ZnSi$_6$Hg$_6$I$_5$Br$_3$(1$\bar{2}$0) slab [P1] by ML-r²SCAN+rVV10 → ionization potential (IP) 5.6 eV
SiSeF8 [P3], (11-21) surface by ML-r²SCAN+rVV10 → ionization potential (IP) 9.5 eV
PdGe$_{11}$O$_{24}$(021) slab [C2] by ML-DFT (r2SCAN) → ionization potential (IP) 7.7 eV
Al$_2$Cr$_4$Se$_9$(10$\bar{1}$2) slab [P$\bar{3}$c1] by ML-DFT (r2SCAN) → ionization potential (IP) 5.6 eV
NaZnInSe3 [Cm], (100) surface by ML-r²SCAN+rVV10 → ionization potential (IP) 5.4 eV
BaSrTa2Pb15Se20 [Pmm2], (010) surface by ML-r²SCAN+rVV10 → ionization potential (IP) 4.1 eV
TaCl$_2$(100) slab [P$\bar{1}$] by ML-r²SCAN+rVV10 → ionization potential (IP) 4.8 eV
AgGaSiSe$_4$(100) slab [I$\bar{4}$] by ML-r²SCAN+rVV10 → ionization potential (IP) 6.0 eV
P$_6$Se$_{16}$(10$\bar{1}$1) slab [P6$_3$/m] by ML-DFT (r2SCAN) → ionization potential (IP) 5.7 eV
RbGaTe2 [P3], (10-10) surface by ML-r²SCAN+rVV10 → ionization potential (IP) 4.4 eV
Y$_2$TiO$_5$(310) slab [Cmc2$_1$] by ML-DFT (r2SCAN) → ionization potential (IP) 5.9 eV
Al3Se2S [C2/m], (20-1) surface by ML-r²SCAN+rVV10 → ionization potential (IP) 5.7 eV
Sr2TaGaAs4 [I-4], (100) surface by ML-DFT (r2SCAN) → ionization potential (IP) 4.6 eV
LuIrO$_3$(010) slab [P2$_1$/c] by ML-DFT (r2SCAN) → ionization potential (IP) 4.6 eV
KSbTeSe(001) slab [P2$_1$/m] by ML-r²SCAN+rVV10 → ionization potential (IP) 4.8 eV
Ca4TiN4 [P-1], (10-1) surface by ML-r²SCAN+rVV10 → ionization potential (IP) 2.6 eV
YAl$_8$As$_7$S$_3$(10$\bar{1}$) slab [P2$_1$/m] by ML-DFT (r2SCAN) → ionization potential (IP) 5.6 eV
MgFeAlO4 [Cmcm], (112) surface by ML-DFT (r2SCAN) → ionization potential (IP) 5.8 eV
SrCaNb$_4$N$_{12}$(101) slab [P1] by ML-DFT (r2SCAN) → ionization potential (IP) 4.3 eV
Sr$_2$LaScO$_5$(010) slab [C2/m] by ML-DFT (r2SCAN) → ionization potential (IP) 4.1 eV
MgHF(101) slab [Pmn2$_1$] by ML-r²SCAN+rVV10 → ionization potential (IP) 6.2 eV
SrIn$_2$Se$_2$(01$\bar{1}$5) slab [R$\bar{3}$m] by ML-r²SCAN+rVV10 → ionization potential (IP) 3.7 eV
MgHg$_2$Se$_2$S(100) slab [Cmc2$_1$] by ML-r²SCAN+rVV10 → ionization potential (IP) 6.1 eV
Nd9Be7Cr3Ge2S29 [Pmm2], (100) surface by ML-DFT (r2SCAN) (remark: 4f levels left out) → ionization potential (IP) 5.4 eV